# A fitted model's guesses for materials that may not exist (not first-principles results)

BiVO4 (P63) by ML-r2SCAN -> electronic permittivity by r2SCAN 5.10
tetragonal Na$_{2}$ZnSnS$_{4}$ by ML-HSE06 -> electronic permittivity 4.17